Estimated by a model fitted to DFT

Compound; Method; Remark; W_sep [J m-2]
Pm-3m PdCu3(111) on Pm-3m YAg(110); ML-estimated r2SCAN+rVV10; -; 3.07
rutile IrO₂(100) deposited on cubic KCl(100); ML-estimated r2SCAN+rVV10; this method failed a lab check: work of separation; 0.54
Pm-3n V3Sb(100) on Pbam Ti9Se2(010); ML-estimated r2SCAN+rVV10; -; 2.91
CsCl-type TmTl(100) deposited on delafossite PtCoO₂(011̄2); ML-estimated r2SCAN+rVV10; -; 4.03
6H SiC(101̄0) deposited on tetragonal Ba₂PbO₄(001); ML-estimated r2SCAN+rVV10; -; 1.47
CsCl-type PrCd(111) deposited on cubic MgAg(100); ML-estimated r2SCAN+rVV10; -; 1.95
L12 ScRh₃(110) deposited on cubic Laves phase PrPt₂(110); ML-estimated r2SCAN+rVV10; -; 4.26
orthorhombic Co₂Si(001) deposited on B2 PrMg(100); ML-estimated r2SCAN+rVV10; -; 3.12